The ML-estimated melting point associated with Li3Y2ReO8 is 1400 K. By comparison, the ML-estimated melting point of V<sub>8</sub>Ge<sub>41</sub> is 1183 kelvins. Correction: the ML-estimated melting point of Y<sub>11</sub>Nd<sub>5</sub>O<sub>24</sub> is 2500 K.